Estimates, from a fitted model

Columns: ML-estimated Debye temperature [K]; ML-estimated melting temperature [K]; ML-estimated enthalpy of formation from the elements [eV atom⁻¹]; ML-estimated thermal conductivity k [W/(m K)]
tetragonal CaGe3Pt (I4mm, #107) 263 1247 -0.59 22.6
LuBS 408 2152 -1.48 20.2
CoRhTaGe 276 1683 -0.48 8.7
orthorhombic B2Ir (Pmmn, #59) 427 1748 -0.16 35.9
BaCaSi 245 1450 -0.50 1.31
Pb0.9Sn0.1S0.9Te0.1 193 1119 -0.48 0.64
AlSnRu2 422 2013 -0.48 53
Nb0.3Hf0.0414Ti0.6486C2.01 821 2715 -0.52 28.1
Ca3ScCo7As8 304 1400 -0.65 10.9
NdGeO 313 1787 -2.34 4.91
GdAl2Ni5 378 1550 -0.54 22.4
SbCH9N3 255 418 -0.14 1.96
HfTi22Re25 339 2458 -0.40 43.6
Dy11YMo 172 1353 -0.04 1.90
YAlP 381 1763 -1.13 21.2
SrY2NiO5 420 2280 -3.10 2.83
AgO2 308 875 0.08 13.6
Fe2PtRh 308 1733 -0.22 39.2
YGe1.8Al0.2 310 1424 -0.70 10.4
Mn12Dy4Ru 304 1425 -0.15 3.31
TbAsS 331 1922 -1.72 2.70
P63/mmc NdB2 555 2197 -0.59 29.2
Rb3N 103 573 0.08 1.26
LuAl2Os2 293 2167 -0.51 18.8
LaCa0.12Ba0.88CoO4 374 1813 -2.74 2.23
CuIr2Te3.62S0.38 164 1253 -0.28 3.02
Rh0.8Fe0.2 430 1850 -0.05 45.7
P2S5 (phosphorus pentasulfide) 210 549 -0.24 3.58
AgP3Ge2 344 1014 -0.06 3.79
Y2Re3P5 389 1993 -0.82 8.5
NbNTiV 486 2177 -0.94 26.6
SrNiSe2 242 1381 -1.21 1.46